Approximate values: calculated results with some random noise added.

When Na on Cd's site next to P on Te's site in zinc-blende CdTe (F-43m) (remark: the host may rearrange around Na_Cd–P_Te(+2); a lower state of Na_Cd–P_Te(+1) may be missing) is treated with approximate HSE06, the metastable (2+/1+) thermodynamic transition level below the conduction band edge is about 0.72 eV.
Note on Be in place of Si at the interface of GaP on Si(001) (1.69×10¹⁴ per cm²): total energy with the impurity replacing Si in the first atomic layer of Si minus that with it at the main interface site with approximate r²SCAN is about 0.0 eV.
If approximate HSE06 is used for vacancy-assisted diffusion of substitutional C on O sites in rock-salt magnesia (neutral, unpaired electrons: 2) (remark: If the spin changes on the way, to 0 unpaired electrons, the barrier in r2SCAN could be as low as 3.45 eV; If the spin changes on the way, to 0 unpaired electrons, the barrier in HSE06 could be as low as 3.22 eV), the resulting peak energy of the highest guest-atom jump is 2.7 eV.
Based on approximate PBE0, the E$_{b}$ (Si$_\text{Hf}^{2-}$ + Vac$_\text{O}^{0}$ → (Si$_\text{Hf}$-Vac$_\text{O}$)$^{2-}$, isolated defects minus complex) for a vacant O site paired with a Si substitutional on Hf in monoclinic hafnia (remark: some electrons of Si_Hf(-2) may be the host's own) is estimated at about 0.99 eV.
In the approximate r2SCAN (VASP, relaxed) description of a-Ti$_{0.50}$(Si,Ge)0.50/Si$_{0.5}$Ge$_{0.5}$ (wide contact sample 1, dopant: P on Ge, plane 2, site 3, NN: 2 Ge, 2 Si), the change in electron Schottky barrier height is about -0.06 eV.
Turning to a vacant O site paired with a C substitutional on O in monoclinic HZO (Pc, an ordered alloy), the approximate r²SCAN metastable (4+/3+) thermodynamic transition level above the valence band edge amounts to about 1.85 eV.
Within approximate r²SCAN, the energy difference, interfacial interstitial minus principal interface site for the O interstitial at the interface between the Si layer and the underlying Si$_{0.75}$Ge$_{0.25}$(001) (1.66×10¹⁴ per cm²) (remark: the alloy is an ordered stand-in; a nearly equal site gives another shift) comes to about -0.04 eV.
Checked the approximate r²SCAN E$_{rel}$ (lowest found at r = 3.92 Å, q = -1, zero at the nearest pair) for a N substitutional on O paired with an Al substitutional on Ga in monoclinic IGZO (P2/m, an ordered alloy) and got about -0.1 eV.
Modelling a Ge substitutional on Y paired with a Ca substitutional on Y in cubic yttria (Ia$\bar{3}$) with approximate PBE0, one finds that the E$_{b}$ (Ca$_\text{Y}^{1-}$ + Ge$_\text{Y}^{1-}$ → (Ca$_\text{Y}$-Ge$_\text{Y}$)$^{2-}$, isolated defects minus complex) is about -0.35 eV.
When a vacant Sc site paired with a F substitutional on O in cubic scandia is treated with approximate HSE06, the E$_{b}$ (neutral defects, isolated defects minus complex) is about 4.96 eV.
When crystalline Nb3Al on amorphous HfO2 with 7 O/nm² between them (remark: a learned potential made the glass; doubtful) is treated with approximate r2SCAN with HSE06 band edges, the p-SBH is 4.07 eV.
Here the band offset CBM(Si$_{0.25}$Ge$_{0.75}$) − CBM(Ge) for Ge/Si0.25Ge0.75 on Si0.25Ge0.75(110) is given by approximate HSE06+SOC as about 0.07 eV.
For the single-layer SnSe/Zn(10$\bar{1}$0) interface (remark: this method failed a lab check: a barrier's change between two contacts, against spectra), the n-SBH expected from approximate r2SCAN+rVV10 with HSE06 band edges is 0.92 eV.
